AsCu2InSi2 [No. 164] was studied in ML-DFT (r2SCAN), where its reflectance (650 nm) equals 62.9 %.
Within ML-DFT (r2SCAN), YCaAgPt [No. 216] is found to have a reflectance (650 nm) of 53.1 %.
Within ML-r2SCAN+rVV10, YRu3Si2 [Cccm] is found to have a reflectance (650 nm) of 53.3 %.
Within ML-DFT (r2SCAN), Np10Fe5Pd3 [No. 189] is found to have a reflectance (650 nm) of 60.3 %.
Within ML-DFT (r2SCAN), SrCa3Ir8 [R3m] is found to have a reflectance (650 nm) of 71.8 %.
Hf6ON [No. 163] was studied in ML-DFT (r2SCAN), where its reflectance (650 nm) equals 49.4 %.
Pt2GaSc3 [No. 26] was studied in ML-DFT (r2SCAN), where its reflectance (650 nm) equals 52.5 %.
PdPt2Zn2 [No. 71] was studied in ML-DFT (r2SCAN), where its reflectance (650 nm) equals 61.6 %.
La2PtSi3 [No. 69] was studied in ML-DFT (r2SCAN), where its reflectance (650 nm) equals 47.5 %.
CuNi4Pt2 [No. 12] was studied in ML-DFT (r2SCAN), where its reflectance (650 nm) equals 71.4 %.
Y5Fe2Re5 [No. 12] was studied in ML-DFT (r2SCAN), where its reflectance (650 nm) equals 56.0 %.
VNi5 [No. 65] was studied in ML-DFT (r2SCAN), where its reflectance (650 nm) equals 71.2 %.